The following values are all machine-learning estimates of the named functional's results, rather than calculations or measurements. Some random noise has been added.

For an O interstitial defect neighboring a vanadium interstitial defect in Si, the ML-HSE06 hybrid DFT binding energy (positive if they attract) (between neutral defects) is 0.6 eV.
The table lists the ML-HSE06 hybrid DFT total complex binding energy (summed formation energies of the neutral constituents minus that of the neutral cluster) for a vacancy with two As and two Te on neighbouring lattice sites in germanium (Ge) as 8.10 eV.
At the ML-HSE06 hybrid DFT level, the interstitial trapping energy for a complex of one vacancy and four Ge on adjoining lattice sites in diamond cubic Si with one Zr atom in an interstitial position attached (remark: all defects neutral) is 2.8 eV.
The ML-HSE06 hybrid DFT result for the complex binding energy (neutral pair from neutral constituents, energy released on pairing) of Ga on Si's site next to Na on Ge's site in zinc-blende SiGe (F-43m, an ordered alloy) is 1.1 eV.
The total binding energy (fully separated minus clustered, neutral charge states throughout) that ML-HSE06 hybrid DFT assigns to the dopant-decorated vacancy NIn3V in diamond-cubic Ge (Fd-3m) is 4.5 eV.
